Estimates, from a fitted model

For each compound: ML-estimated relative permittivity; ML-estimated incompressibility [GPa]; ML-estimated formation energy [eV/at.]; ML-estimated energy gap [eV]; ML-estimated volume per atom V₀ [Å³]
Ca₀.₉₉Ba₀.₀₁Ta₄O₁₁: 35.0, 180, -3.2, 4.52, 12.8
KRb₂AsO₄: 7.5, 34, -2.0, 5.00, 18.9
Rb3PrBr6: 6.6, 13, -2.1, 4.99, 40
PbZr0.8Ti0.2O3: 111, 110, -2.7, 3.70, 14.1
NaGaF4: 7.2, 51, -3.0, 8.59, 12.5
ZnCuS₂O₆: 6.9, 52, -1.4, 3.17, 12.7
SnS₂O₅: 9.5, 20, -1.4, 4.11, 15.5
B₂Te₃: 9.7, 23, 0.06, 1.58, 25
BaNb2Sb2O9: 127, 76, -2.5, 3.28, 14.3
CsNa2Tl6FO10: 16.3, 90, -1.1, 2.11, 15.5
In₂Fe(VO₄)₃ [P6₃/m]: 11.0, 80, -2.1, 2.13, 13.9
Na₀.₂Li₀.₈AlSi₂O₆: 8.8, 140, -3.2, 8.38, 9.9
GeN₄O₁₂: 4.57, 16, -0.42, 4.78, 13.5
Sr₅Nb₂Sb₂O₁₅: 24.8, 130, -2.9, 3.86, 13.4
LaCa₄B₃S₁₀: 11.2, 49, -1.6, 3.23, 22
Ca2LiIO6: 13.2, 100, -2.1, 3.78, 11.8
ErCu2O5: 13.1, 150, -1.8, 1.23, 11.1
Lu2ZnS4: 11.7, 77, -1.9, 2.75, 23
Mn0.05ZnFe0.95O2 [R-3m]: 14.5, 160, -1.6, 2.55, 10.8
SnH₂ [Fm3̄m]: 11.1, 13, 0.20, 3.35, 16.2
Pb₀.₉Cd₀.₁F₂: 30.1, 59, -2.3, 5.39, 16.6
TbTiNbO6 [Pbcn]: 26.7, 140, -3.4, 3.46, 12.2
Ca4GdBi3O10: 18.9, 73, -2.5, 3.39, 15.9
YbZrTaO6 [Pbcn]: 22.6, 160, -3.6, 4.08, 12.3
Sr₆LiBiW₂O₁₄: 26.9, 90, -2.7, 3.38, 14.4
Ca2BeGe2O7: 12.9, 100, -2.7, 5.57, 12.4
Ba₃Sr₆In₆GeO₂₀: 19.1, 110, -2.6, 3.57, 15.4
SrPr₂Si₃O₁₀: 11.0, 110, -3.5, 6.38, 13.3
Ba₂V₂S₇ [P1̄]: 13.3, 32, -1.5, 1.20, 24
K₅Na₃S₃Cl₂O₁₆: 6.3, 35, -1.7, 6.36, 15.3
GdTiNbO₆: 31.4, 150, -3.3, 3.77, 12.2
CaMnH₄ClO₆: 7.0, 41, -1.5, 2.99, 10.9